Compound; Space group; Case; Theory; Surface energy [J/m2]
Zr₃V₃Cr₄N₈; P3̄m1, No. 164; (022̄1) slab; ML-r2SCAN meta-GGA; 1.87